Estimated by a model fitted to DFT

| Crystal | Space group | Case | Functional | Remark | Result |
|---|---|---|---|---|---|
| silicon | - | Pd(Si)-Cr(i) | surrogate HSE | shallow levels aren't counted | transition level ε(+1/0) measured from the VBM 0.36 eV |
| hexagonal lanthanum oxide | P-3m1 | P(O)-C(i) | ML-estimated HSE | shallow levels aren't counted | transition level ε(+1/−1) measured from the VBM 3.34 eV |
| alpha-quartz SiO2 | P3221 | Zn on Si's site next to interstitial Be | surrogate HSE | - | complex binding energy (Zn(Si)⁻¹ + Be(i)⁺² ⇌ (Zn(Si)-Be(i))⁺¹, positive = bound) 3.69 eV |
| hafnium oxide | Pca21 | phosphorus interstitial migration, polar orthorhombic, singly positive | ML-r²SCAN | - | migration barrier 1.04 eV |
| gallium nitride | - | V(N)-O(i) | surrogate HSE | shallow levels aren't counted | transition level ε(+2/+1) measured from the VBM 0.3 eV |
| β-gallium oxide | - | Ga(i)-K(i) | surrogate HSE | - | complex binding energy (Ga(i)⁺¹ + K(i)⁺¹ ⇌ (Ga(i)-K(i))⁺², positive = bound) -0.17 eV |
| zinc-blende silicon carbide | - | As(C)-H(i) | ML-estimated HSE | - | complex binding energy (E_F at midgap, positive = bound) -0.39 eV |
| zinc oxide | - | fluorine interstitial migration, singly positive | ML-predicted HSE | - | migration barrier 1.69 eV |